Crystal & Symmetry & System & Method & Remark & Donor level (1+/0) above E$_{v}$ [eV] \\
\hline
Rb2LaCeS4 & P2/m & interstitial Rb & ML-HSE06 & further charges may be stable & 2.6 \\
MgZn3O4 & Cm & Dy on Mg's site & ML-HSE06 & further charges may be stable; 4f levels left out & 3.1 \\
Ba$_{3}$TiS$_{5}$ & I4/mcm, No. 140 & Se-on-S substitution (SeS) & ML-DD-RSH-CAM & further charges may be stable & 0.3 \\
Ba3ZnPtO6 & R-3c & F on O's site & ML-HSE06 & further charges may be stable & 2.1 \\
AgNiSbS$_{3}$ & P2$_{1}$2$_{1}$2$_{1}$, No. 19 & Ta-on-Ni substitution (TaNi) & ML-HSE06 & further charges may be stable & 1.2 \\
Mg2BeCdTe4 & Fmm2 & Te on Cd's site & ML-r2SCAN+rVV10 with HSE06 band edges & further charges may be stable & 0.6 \\
Cu$_{2}$MgSiSe$_{2}$S$_{2}$ & Fmm2, No. 42 & Ni-on-Mg substitution (NiMg) & ML-r2SCAN with HSE06 band edges & further charges may be stable & 0.1 \\
Ga3S4 & P2/c & interstitial S & ML-r2SCAN+rVV10 with HSE06 band edges & further charges may be stable & 0.6 \\
GaO(OH) & P63mc & H vacancy & ML-HSE06 & further charges may be stable & 1.4 \\
LaV$_{2}$O$_{6}$(IO$_{3}$) & Pbcm, No. 57 & Nd-on-La substitution ($\mathrm{Nd_{La}}$) & ML-HSE06 & further charges may be stable; 4f levels left out & 0.7 \\
In7GeIrO8 & F-43m & interstitial H & ML-HSE06 & further charges may be stable & 1.4 \\
BaV$_{2}$TeO$_{8}$ & P2$_{1}$/c, No. 14 & Mo-on-vanadium substitution ($\mathrm{Mo_{V}}$) & ML-HSE06 & further charges may be stable & 2.4 \\
SrNb$_{2}$O$_{6}$ & C2/m, No. 12 & Nb vacancy (VNb) & ML-HSE06 & further charges may be stable & 1.4 \\
C$_{2}$H$_{5}$IN$_{6}$PbS & P2$_{1}$/c, No. 14 & S self-interstitial ($\mathrm{S_{i}}$) & ML-r2SCAN with HSE06 band edges & further charges may be stable & 0.6 \\
BaS & Fm-3m & interstitial S & ML-r2SCAN+rVV10 with HSE06 band edges & further charges may be stable & 0.4 \\
Cd4SeS3 & R3m & In on Cd's site & ML-HSE06 & further charges may be stable & 1.7 \\
NiInAlO$_{4}$ & Cmcm, No. 63 & S-on-O substitution (SO) & ML-r2SCAN with HSE06 band edges & further charges may be stable & 0.7 \\
Sr$_{2}$GaP$_{2}$F & Pnma, No. 62 & Ga vacancy (VGa) & ML-r2SCAN with HSE06 band edges & further charges may be stable & 0.7 \\
TlScGeBr₆ & P312 & point defect S_Br & ML-DD-RSH-CAM & further charges may be stable & 1.0 \\
Ba$_{2}$Ac$_{2}$Si$_{2}$O$_{9}$ & P2$_{1}$/c, No. 14 & Ac vacancy (VAc) & ML-r2SCAN with HSE06 band edges & further charges may be stable & 0.9 \\
GaBP2 & I-42d & Ga on B's site & ML-r2SCAN with HSE06 band edges & further charges may be stable & 0.0 \\
RhSbAs & P2$_{1}$/c, No. 14 & Se-on-As substitution (SeAs) & ML-r2SCAN with HSE06 band edges & further charges may be stable & 0.5 \\
HgTe$_{6}$As$_{6}$ & P2$_{1}$/c, No. 14 & C-on-As substitution (CAs) & ML-HSE06 & further charges may be stable & 0.1 \\
Sr$_{2}$LaAg$_{5}$S$_{6}$ & C2/m, No. 12 & Sr antisite on the Ag site (SrAg) & ML-r2SCAN with HSE06 band edges & further charges may be stable & 2.2 \\